At the ML-r²SCAN level, the LiTeCN(100) surface (Pnma) (from the bulk band edges) shows a valence band maximum below the vacuum level of 5.41 eV.
At the ML-r²SCAN with HSE06 band edges level, TiPt8 on 4H-SiC(0001) (remark: this method failed a lab check) shows an n-type barrier height of 1.96 eV.
According to ML-r²SCAN, a-Si₀.₈₅Mg₀.₀₉Sc₀.₀₆O₁.₃₄₄N₀.₃₅₇ (remark: a learned potential made the glass) has a formation energy per atom of -2.49 eV atom⁻¹.
At the ML-r²SCAN level, HfMo₂ on ZnO (10-10) shows a γ_int of -1.89 J m⁻².
At the ML-r²SCAN level, the Cs₃Fe₆H₁₂Se₄I(11-20) surface (P6₃mc) (from the bulk band edges) shows a valence band maximum below the vacuum level of 4.55 eV.
At the ML-r²SCAN level, CaGa₅ (Immm) shows a free-carrier plasma frequency of 6.16 eV.
At the ML-r²SCAN level, UNi₆Ge₄ (P-6m2) shows a free-carrier plasma frequency of 2.42 eV.
At the ML-r²SCAN level, amorphous 86SiO₂-14PbO (mol%) (remark: a learned potential made the glass) shows a static dielectric constant ε0 of 5.33.
According to ML-r²SCAN, the WReAlSi₃(140) surface (Amm2) has a work function of 4.55 eV.
At the ML-r²SCAN level, V₁₂FeCo₃ (Pmmm) shows a free-carrier plasma frequency of 2.89 eV.
At the ML-r²SCAN+rVV10 level, ScTaO₄ (110) with an AlGaP₂ (100) [P-4m2] [zincblende (110)] overlayer (remark: this method failed a lab check) shows a W_sep of 1.06 J m⁻².
At the ML-r²SCAN+U level, Ca3Zn2O8 (R-3m) shows an electron band mass of 0.77 m₀.